Surrogate-model predictions

formula, theory, remark, work of separation (WoS) [J m-2]
Ir (111)/ScAl3 (111) stack, ML-predicted r2SCAN+rVV10, -, 4.95
CoPt (100)/Sb2Te3 (0001) stack, ML-predicted r2SCAN+rVV10, this method failed a lab check: work of separation, 1.72